Q: What does ML-DFT-r2SCAN give for the (010) surface of Au6In5 (Cm)?
A: The work function is 4.35 eV.

Task: estimate the ML-r2SCAN with HSE06's shift result for melt-quenched amorphous Hf-Sr-O-N (cation ratio Hf:Sr = 56:44, N/(N+O) = 0.16) (remark: a learned potential made the glass; this method failed a lab check).
Answer: estimated Tauc gap 4.00 eV